{"compound": "Ga2 Li1 N4 P1", "space_group": "I-4, tetragonal", "system": "N-on-P antisite defect (N_P)", "method": "ML-DD-RSH-CAM", "remark": "further charges may be stable", "(0/-) charge transition level above the VBM [eV]": 3.46}
{"compound": "Ga2 S1 Si1", "space_group": "I-42d, tetragonal", "system": "Mg dopant on a Ga site (Mg_Ga)", "method": "ML-r2SCAN with HSE06 band edges", "remark": "further charges may be stable", "(0/-) charge transition level above the VBM [eV]": 0.72}
{"compound": "Ba1 Lu2 Se4", "space_group": "Pnma, orthorhombic", "system": "Ba-on-Se antisite defect (Ba_Se)", "method": "ML-DD-RSH-CAM", "remark": "further charges may be stable", "(0/-) charge transition level above the VBM [eV]": 2.59}
{"compound": "aluminum oxide", "space_group": "R-3c, rhombohedral", "system": "Co dopant on an Al site (Co_Al)", "method": "ML-r2SCAN with HSE06 band edges", "remark": "further charges may be stable", "(0/-) charge transition level above the VBM [eV]": 3.73}
{"compound": "Cu1 P10", "space_group": "P-1, triclinic", "system": "Co dopant on a P site (Co_P)", "method": "ML-r2SCAN+rVV10 with HSE06 band edges", "remark": "further charges may be stable", "(0/-) charge transition level above the VBM [eV]": 0.86}
{"compound": "Al3 Dy1 Li6 Mn2 O11", "space_group": "Cm, monoclinic", "system": "Br dopant on an O site (Br_O)", "method": "ML-DD-RSH-CAM", "remark": "further charges may be stable; 4f levels left out", "(0/-) charge transition level above the VBM [eV]": 5.24}
{"compound": "Ag1 La1 Se3 Sr1", "space_group": "Pnma, orthorhombic", "system": "Se vacancy (V_Se)", "method": "ML-HSE06", "remark": "further charges may be stable", "(0/-) charge transition level above the VBM [eV]": 2.18}
{"compound": "Ag2MgSnS4", "space_group": "I-42m", "system": "Sn vacancy", "method": "ML-r2SCAN with HSE06 band edges", "remark": "further charges may be stable", "(0/-) charge transition level above the VBM [eV]": 1.27}
{"compound": "B2 C2 Ca1", "space_group": "I4/mcm, tetragonal", "system": "Na dopant on a Ca site (Na_Ca)", "method": "ML-DD-RSH-CAM", "remark": "further charges may be stable", "(0/-) charge transition level above the VBM [eV]": 0.00}
{"compound": "Ca2Mg2GeSi", "space_group": "P4mm", "system": "Li on Mg's site", "method": "ML-r2SCAN with HSE06 band edges", "remark": "further charges may be stable", "(0/-) charge transition level above the VBM [eV]": 0.00}
{"compound": "CaTiO3", "space_group": "R3m", "system": "Sc on Ti's site", "method": "ML-r2SCAN with HSE06 band edges", "remark": "further charges may be stable", "(0/-) charge transition level above the VBM [eV]": 0.61}
{"compound": "lutetium tantalate", "space_group": "C2/c, monoclinic", "system": "W dopant on a Ta site (W_Ta)", "method": "ML-r2SCAN with HSE06 band edges", "remark": "further charges may be stable", "(0/-) charge transition level above the VBM [eV]": 4.56}
{"compound": "ordered GeTe0.5Se0.5", "space_group": "R3m, rhombohedral", "system": "H interstitial defect (H_i)", "method": "ML-HSE06", "remark": "further charges may be stable", "(0/-) charge transition level above the VBM [eV]": 0.00}
{"compound": "Ag2 Ga2 Se3 Te1", "space_group": "C2, monoclinic", "system": "Fe dopant on a Ga site (Fe_Ga)", "method": "ML-DD-RSH-CAM", "remark": "further charges may be stable", "(0/-) charge transition level above the VBM [eV]": 0.63}
{"compound": "Ba5 F2 Hf2 O11 Sc2", "space_group": "I4/mmm, tetragonal", "system": "K dopant on a Ba site (K_Ba)", "method": "ML-HSE06", "remark": "further charges may be stable", "(0/-) charge transition level above the VBM [eV]": 0.33}
{"compound": "cerium thioborate", "space_group": "Pna21, orthorhombic", "system": "B vacancy (V_B)", "method": "ML-r2SCAN+rVV10 with HSE06 band edges", "remark": "further charges may be stable", "(0/-) charge transition level above the VBM [eV]": 1.37}
{"compound": "Y2Hf4Ge9O29", "space_group": "P3221", "system": "O vacancy", "method": "ML-HSE06", "remark": "further charges may be stable", "(0/-) charge transition level above the VBM [eV]": 5.17}
{"compound": "kesterite Ag2ZnSnTe4", "system": "Li dopant on a Zn site (Li_Zn)", "method": "ML-r2SCAN+rVV10 with HSE06 band edges", "remark": "further charges may be stable", "(0/-) charge transition level above the VBM [eV]": 0.04}
{"compound": "Na3LaY2Se6", "space_group": "C2/m", "system": "Y vacancy", "method": "ML-HSE06", "remark": "further charges may be stable", "(0/-) charge transition level above the VBM [eV]": 0.76}
{"compound": "barium metasilicate", "space_group": "R-3m, rhombohedral", "system": "K dopant on a Ba site (K_Ba)", "method": "ML-DD-RSH-CAM", "remark": "further charges may be stable", "(0/-) charge transition level above the VBM [eV]": 1.39}
{"compound": "SrMg3SiN4", "space_group": "I41/a", "system": "Co on Mg's site", "method": "ML-HSE06", "remark": "further charges may be stable", "(0/-) charge transition level above the VBM [eV]": 2.77}
{"compound": "Cu1 Ge1 In1 Se4", "space_group": "I-4, tetragonal", "system": "N dopant on a Se site (N_Se)", "method": "ML-r2SCAN+rVV10 with HSE06 band edges", "remark": "further charges may be stable", "(0/-) charge transition level above the VBM [eV]": 0.68}
{"compound": "Ag1 Bi1 Cl2 S1", "space_group": "Cmcm, orthorhombic", "system": "Pb dopant on a Bi site (Pb_Bi)", "method": "ML-r2SCAN with HSE06 band edges", "remark": "further charges may be stable", "(0/-) charge transition level above the VBM [eV]": 0.15}
{"compound": "Ba2 Li1 P4 Re1", "space_group": "P21/m, monoclinic", "system": "Li vacancy (V_Li)", "method": "ML-r2SCAN with HSE06 band edges", "remark": "further charges may be stable", "(0/-) charge transition level above the VBM [eV]": 0.16}